Machine-learning estimates, not calculations

We ran surrogate r2SCAN+rVV10 on antiperovskite Ti$_3$InN (110)/pyrochlore Ca$_2$Nb$_2$O$_7$ (110) (remark: this method failed a lab check: work of separation) and found that its work of separation W$_{sep}$ is 2.17 J/m^2.
When Fm-3m HoAs(100) on I4/mmm ZrAl3(001) is calculated with surrogate r2SCAN+rVV10, the work of separation W$_{sep}$ is 1.86 J/m^2.
When Fm-3m InTe(111) on Fm-3m KF(100) is calculated with surrogate r2SCAN+rVV10 (remark: this method failed a lab check: work of separation), the work of separation W$_{sep}$ is 0.22 J/m^2.
We ran surrogate r2SCAN+rVV10 on B$_{27}$-TiB (101)/ZrSi2-type HfGe$_2$ (001) and found that its work of separation W$_{sep}$ is 3.32 J/m^2.